Surrogate-model predictions

We ran estimated HSE06 hybrid DFT on P_Hf-Si_Hf in baddeleyite-type HfO2 and found that its binding energy of the complex for P_Hf′ + Si_Hf^× → (P_Hf-Si_Hf)′ (energy released on pairing) is 0.79 eV.